ML estimates for materials that may not exist:

Calculations on S vacancy hopping in hexagonal KErS2 (P6_3/mmc, #194) (ion charge: -2, path: the easiest) with ML-HSE06 on a learned potential's paths yield a migration barrier of 1.4 eV. With ML-HSE06 on a learned potential's paths, we obtain for P vacancy hopping in triclinic Li7P3S11 (P-1, #2) (ion charge: 1, path: the easiest) a migration barrier of 1.0 eV. With ML-HSE06 on a learned potential's paths, we obtain for O vacancy hopping in tetragonal ordered CdZr0.125Ti0.875O3 (I4mm, #107) (ion charge: -2, path: the easiest) a migration barrier of 0.7 eV. With ML-r2SCAN on a learned potential's paths, we obtain for Ag_{i} diffusion in monoclinic AgInCr2O8 (C2/m, #12) (ion charge: 1, path: the easiest) a migration barrier of 0.5 eV. Calculations on Al vacancy hopping in hexagonal CoAl3 (P-6m2, #187) (path: the easiest) with ML-r2SCAN on a learned potential's paths yield a migration barrier of 0.5 eV. Calculations on As vacancy hopping in orthorhombic Y7As2Te2 (Imm2, #44) (path: the easiest) with ML-r2SCAN on a learned potential's paths yield a migration barrier of 2.2 eV. With ML-r2SCAN on a learned potential's paths, we obtain for O migration by the vacancy mechanism in BeN6O14 (Fdd2) (charge: -2, path: the easiest) a migration barrier of 0.7 eV. Calculations on N vacancy hopping in orthorhombic Zr2YbN (Immm, #71) (path: the easiest) with ML-r2SCAN on a learned potential's paths yield a migration barrier of 2.4 eV. With ML-r2SCAN on a learned potential's paths, we obtain for Ge migration by the vacancy mechanism in GaGe4Pb3 (I4mm) (path: the easiest) a migration barrier of 0.5 eV. Calculations on Zn_{i} diffusion in rhombohedral ZnGeO3 (R-3, #148) (ion charge: 2, path: the easiest) with ML-HSE06 on a learned potential's paths yield a migration barrier of 1.2 eV. With ML-HSE06 on a learned potential's paths, we obtain for O vacancy hopping in monoclinic Sc8VSi7O28 (Cm, #8) (ion charge: -2, path: the easiest) a migration barrier of 0.8 eV. Calculations on Al_{i} diffusion in trigonal La20Al3Cu2Pd9Pt6 (P3m1, #156) (path: the easiest) with ML-r2SCAN on a learned potential's paths yield a migration barrier of 0.8 eV. Calculations on Ni vacancy hopping in orthorhombic BaCa2Ni4 (Immm, #71) (path: the easiest) with ML-r2SCAN on a learned potential's paths yield a migration barrier of 1.1 eV. With ML-r2SCAN on a learned potential's paths, we obtain for Ag_{i} diffusion in tetragonal ScAg2Sn (P4/mmm, #123) (path: the easiest) a migration barrier of 0.1 eV. Calculations on Cu_{i} diffusion in rhombohedral CuSc2AsS2 (R3m, #160) (ion charge: 2, path: the easiest) with ML-r2SCAN+rVV10 on a learned potential's paths yield a migration barrier of 0.4 eV. With ML-r2SCAN on a learned potential's paths, we obtain for Li migration by the vacancy mechanism in Li2TaSbO6 (R3) (charge: 1, path: the easiest) a migration barrier of 1.4 eV.